Machine-learning estimates, not calculations

2H-MoS$_{2}$, $\mathrm{La_{Mo}}$-$\mathrm{F_{i}}$ complex by estimated DFT-HSE06 → binding energy (positive if they attract) (between neutral defects) 1.18 eV
Si (space group Fd-3m), Cr migration by the vacancy mechanism, diamond-cubic, on Si's site, paired with a vacancy of Si, charge +2 by ML-estimated DFT-r2SCAN → migration barrier 1.44 eV